Estimates from a network trained on simulations for known or invented materials.

Formula & Symmetry & Method & Remark & Result \\
\hline
trigonal La$_{3}$ScZn$_{3}$Cu$_{7}$ (11-20) surface & P3m1, no. 156 & ML-r2SCAN meta-GGA & - & work function 3.39 eV \\
hexagonal BaGa$_{12}$O$_{19}$ & P6$_{3}$mc, no. 186 & ML-r2SCAN meta-GGA & - & electron effective mass 0.28 m_0 \\
amorphous Si56Mg34Sc5Ta5 oxide & - & ML-r2SCAN meta-GGA & a learned potential made the glass & predicted band gap (tail states included) 4.28 eV \\
amorphous Zr$_{0.83}$Hf$_{0.1}$Ti$_{0.07}$O$_{2}$ & - & ML-r2SCAN with HSE06's shift & a learned potential made the glass; this method failed a lab check & predicted Tauc bandgap E$_{g}$ 4.65 eV \\